Surrogate-model predictions

1. Ta₂C(101̄0) on TiAl(001): ML-predicted r2SCAN+rVV10 interface separation energy 6.7 J m⁻²
2. CoAl(110) on Al(111): ML-predicted r2SCAN+rVV10 interface separation energy 3.1 J m⁻²
3. MgO(100) on NaN₃(112̄0): ML-predicted r2SCAN+rVV10 interface separation energy 0.5 J m⁻²
4. TbHg(110) on ZrSiS(001): ML-predicted r2SCAN+rVV10 interface separation energy 1.5 J m⁻²
5. Fd-3m LaPt2(110) on R-3m NaYS2(10-14): ML-predicted r2SCAN+rVV10 (remark: this method failed a lab check: work of separation) interface separation energy 1.4 J m⁻²
6. BaCl₂(100) on ScVO₄(110): ML-predicted r2SCAN+rVV10 interface separation energy 0.7 J m⁻²
7. R-3m PtCoO2(01-12) on Cmce Ga(111): ML-predicted r2SCAN+rVV10 interface separation energy 2 J m⁻²
8. LuPd(110) on Li₂S(110): ML-predicted r2SCAN+rVV10 (remark: this method failed a lab check: work of separation) interface separation energy 0.9 J m⁻²
9. NdCd(111) on Cu₃Au(111): ML-predicted r2SCAN+rVV10 interface separation energy 2.5 J m⁻²
10. Cmcm LaRh(010) on R-3m LaCuO2(01-12): ML-predicted r2SCAN+rVV10 (remark: this method failed a lab check: work of separation) interface separation energy 1.2 J m⁻²
11. NbSi₂(101̄0) on MnS(100): ML-predicted r2SCAN+rVV10 (remark: this method failed a lab check: work of separation) interface separation energy 1.5 J m⁻²
12. Cu₃Au(111) on β-gallia-structured Ga₂O₃(100): ML-predicted r2SCAN+rVV10 (remark: this method failed a lab check: a work of adhesion's change between two substrates) work of interfacial separation per unit area 0.7 J m⁻²